{"formula": "ZrPdAl2", "sg": "P4/mmm, No. 123", "xc": "ML-r2SCAN", "ε″ (interband, 0.75 eV)": 33.2}
{"formula": "MnFeCuPt", "sg": "P-42m, No. 111", "xc": "ML-r2SCAN", "RMS Fermi velocity [×10⁵ m/s]": 4.71}
{"formula": "MnGaCoNi4RuPt5", "sg": "P21/m, No. 11", "xc": "ML-r2SCAN", "ρ_0λ product [×10⁻¹⁶ Ω m²]": 13.6}
{"formula": "MgHgSnS4", "sg": "Imma, No. 74", "xc": "ML-r2SCAN", "electron polaron stabilization energy [meV]": 19}